crystal & space group & system & method & close anti-site pair energy [eV] \\
\hline
Zr2AlC & P63/mmc & Al and Zr on each other's sites, charge: 0 & ML-r2SCAN & 3.37 \\
Zn$_{2}$Al$_{3}$ & Fdd2, no. 43 & paired Al-on-Zn and Zn-on-Al antisites, charge: 0 & ML-r2SCAN & 0.01 \\
Mg3Sc2ZnSe7 & I-4 & Zn and Se on each other's sites, charge: 0 & ML-r2SCAN+rVV10 & 4.90 \\
Mg$_{2}$AsN$_{3}$ & Cmc2$_{1}$, no. 36 & paired N-on-As and As-on-N antisites, charge: 0 & ML-r2SCAN & 7.45 \\